Estimated by a model fitted to DFT

1. monoclinic HfO<sub>2</sub> (No. 14), pair made of a vacancy on the oxygen sublattice and a tellurium dopant on an oxygen site: ML-estimated HSE binding energy (positive if they attract) (Te_O(+6) + v_O(+2) → Te_O–v_O(+8)) -1.41 eV
2. 4H-SiC, pair made of a phosphorus dopant on a carbon site and a calcium dopant on a carbon site: ML-estimated HSE binding energy (positive if they attract) (between neutral defects) 1.97 eV